tetragonal In₃MoTe₆ (P4mm) by ML-DFT-r2SCAN => estimated energy gap 0.6 eV
rhombohedral Mn₃Al₂VCrPd₃ (R3̄m) by ML-DFT-r2SCAN => estimated energy gap 0.0 eV